Within ML-DFT-HSE06, Ca on La's site in LaSc4SbS6O4 (I-4) (remark: further charges may be stable) is found to have an acceptor ionization energy (0/-) of 0.13 eV.
Tb_Zn in ZnBeGe2N4 (I-4) was studied in ML-DD-RSH-CAM (remark: further charges may be stable; 4f levels left out), where its acceptor ionization energy (0/-) equals 4.41 eV.
Within ML-r²SCAN with HSE06 band edges, Ge on As's site in MgGeAs2 (I-42d) (remark: further charges may be stable) is found to have an acceptor ionization energy (0/-) of 0.64 eV.
Within ML-r²SCAN with HSE06 band edges, Mg_In in InN (P6_3mc) (remark: further charges may be stable) is found to have an acceptor ionization energy (0/-) of 0.04 eV.
Fr on F's site in FrAlF4·2H2O (C2/c) was studied in ML-DFT-HSE06 (remark: further charges may be stable), where its acceptor ionization energy (0/-) equals 7.14 eV.
C_As in ordered ZnSn0.5Si0.5As2 (I-4) was studied in ML-r²SCAN with HSE06 band edges (remark: further charges may be stable), where its acceptor ionization energy (0/-) equals 0.01 eV.
Within ML-DFT-HSE06, C_P in RbK2P (Fm-3m) (remark: further charges may be stable) is found to have an acceptor ionization energy (0/-) of 1.65 eV.
V_As in ScAsTe3 (P2_1/m) was studied in ML-DFT-HSE06 (remark: further charges may be stable), where its acceptor ionization energy (0/-) equals 0.08 eV.
Within ML-r²SCAN with HSE06 band edges, Sb on Te's site in IrAsTe (P213) (remark: further charges may be stable) is found to have an acceptor ionization energy (0/-) of 0.00 eV.
Within ML-DFT-HSE06, N_i in MgCN2 (P6_3/mmc) (remark: further charges may be stable) is found to have an acceptor ionization energy (0/-) of 2.42 eV.
Li_Zn in ZnGa2Se4 (I-4) was studied in ML-r²SCAN with HSE06 band edges (remark: further charges may be stable), where its acceptor ionization energy (0/-) equals 0.28 eV.
Within ML-DFT-HSE06, V_Zn in BeZnO2 (Pna2_1) (remark: further charges may be stable) is found to have an acceptor ionization energy (0/-) of 1.00 eV.